Within ML-HSE06, O-site F in Ca2O5Sb2 in Pnma (remark: further charges may be stable) is found to have a (+1/0) defect level above the top of the valence band of 2.46 eV.
Within ML-r²SCAN+rVV10 with HSE06 band edges, interstitial Cu in Mg2Zn2Se3S in Cmc21 (in the growth that favours it most) (remark: further charges may be stable) is found to have a formation energy (E_F = E_g/2) of 1.15 eV.
P6_422 TaSi2(10-10)/Fm-3m K2Pt(110) was studied in ML-r²SCAN+rVV10 with HSE06 band edges (remark: this method failed a lab check), where its electron Schottky barrier equals 0.32 eV.
Within ML-r²SCAN with HSE06's shift, amorphous Ag26Ge32As16Se26 (remark: a learned potential made the glass; this method failed a lab check) is found to have an estimated optical band gap (Tauc) of 0.41 eV.
AcClO in P4/nmm was studied in ML-r2SCAN, where its incompressibility equals 72 GPa.
an amorphous SiO2/HfO2 stack with an oxide layer whose cations are 75% cerium and 25% sodium was studied in ML-r2SCAN (remark: a learned potential made the glass; this method failed a lab check; the HfO2 is largely crystalline), where its ΔV_T equals -0.714 V.
Within ML-r2SCAN, Ag2Al3In3S16Sb2 in P2_1/c is found to have an incompressibility of 36.2 GPa.
Within ML-r2SCAN, AlHf4P2Zn in P-6m2 is found to have a formation energy from the elements of -0.84 eV atom⁻¹.
F-site Cl in F4Pb in P2_1/c (at the defect's most favorable μ limit) was studied in ML-r²SCAN with HSE06 band edges (remark: further charges may be stable), where its formation energy (E_F = E_g/2) equals 1.20 eV.
CrF13LaMnMo in R3 was studied in ML-r²SCAN+U, where its incompressibility equals 20.1 GPa.
amorphous Ga60Ti20N20 (ρ = 3.256 g/cm³) was studied in ML-r²SCAN+rVV10 (remark: a learned potential made the glass), where its ΔE_form equals -0.20 eV atom⁻¹.
Within ML-r²SCAN+rVV10, the Fm-3m Al(111)/Pc Ag2ZnSiS4(010) interface (remark: this method failed a lab check) is found to have a work of separation W_sep of 0.68 J m⁻².
Within ML-r2SCAN, SrHf2O5 in Immm is found to have a G of 68 GPa.
Within ML-r²SCAN with HSE06's shift, amorphous Zr56Ta31Hf13 oxide (remark: a learned potential made the glass; this method failed a lab check) is found to have an estimated optical band gap (Tauc) of 4.87 eV.
P-3m1 CaMg2N2(10-11) on P41212 SiO2(100) was studied in ML-r²SCAN+rVV10 with HSE06 band edges, where its band offset VBM(film) − VBM(substrate) equals 3.43 eV.
the Br6CaInY(0001) surface in P-31c (from the bulk band edges) was studied in ML-r²SCAN+rVV10, where its E_vac − E_VBM equals 6.07 eV.
BaIr4PRh3Zn16 in Cmce was studied in ML-r²SCAN+D4, where its G equals 53 GPa.
PbY on amorphous SiO2 was studied in ML-r2SCAN (remark: a learned potential made the glass; this method failed a lab check), where its effective gate work function φ_m,eff equals 3.53 eV.
the P4_2/nmc HfO2(101)/Fm-3m SrS(100) interface was studied in ML-r²SCAN+rVV10 (remark: this method failed a lab check), where its work of separation W_sep equals 0.73 J m⁻².
amorphous Nb65C35 at 1.901 g/cm³ was studied in ML-r²SCAN+rVV10 (remark: a learned potential made the glass), where its Young's modulus E equals 169 GPa.
Within ML-r2SCAN, the neutral Rh vacancy in Ba8Pd2Rh in C2/m (Rh-rich growth conditions) is found to have an E_f of 0.85 eV.
Within ML-r2SCAN, the Al2GeP4Zn(103) surface in I-42m is found to have a surface energy σ of 1.09 J m⁻².
K2YIO6 in Fm-3m was studied in ML-r2SCAN, where its formation energy from the elements equals -1.89 eV atom⁻¹.
Within ML-r²SCAN+rVV10 with HSE06 band edges, Fm-3m SrS(100) on Pnma LaFeO3(100) is found to have a band offset VBM(film) − VBM(substrate) of 1.02 eV.
Within an ML model of the study of a defect (r²SCAN, against HSE06's band edges), O-site In in O27Sr9Ti6WY2 in P1 (remark: further charges may be stable) is found to have a defect formation energy for a midgap Fermi level, minimized over the allowed atomic chemical potentials of 0.41 eV.
Within ML-r2SCAN, a single aluminum impurity atom in Au in Fm-3m is found to have a solution energy relative to the elemental solute of -0.82 eV.
Within ML-r²SCAN with HSE06 band edges, Bi-site Be in AsBiS3 in Pnma (at the defect's most favorable μ limit) (remark: further charges may be stable) is found to have a formation energy (E_F = E_g/2) of 1.01 eV.
monolayer MoTe2 on WSi2(110) was studied in ML-r²SCAN+rVV10, where its energy per unit area to separate the interface into unrelaxed slabs equals 0.99 J m⁻².
Within ML-r²SCAN+rVV10, the AgC2Te2O6F6 bilayer (remark: this method failed a lab check) is found to have an ideal work of separation of 0.243 J m⁻².
CdS/GaP0.5Sb0.5 on GaAs(001) was studied in ML-HSE06 with spin–orbit coupling (remark: this method failed a lab check), where its band offset VBM(first layer) − VBM(second layer) equals -1.69 eV.
Within ML-r²SCAN+rVV10, amorphous 52.8SnO2·17.6In2O3·21.4SiO2·8.2Al2O3 (remark: a learned potential made the glass) is found to have a ΔE_form of -2.13 eV atom⁻¹.
AuLi14Mg in Amm2 was studied in ML-PBEsol with spin–orbit coupling, where its resistivity ρ at 300 K equals 16.0 μΩ-cm.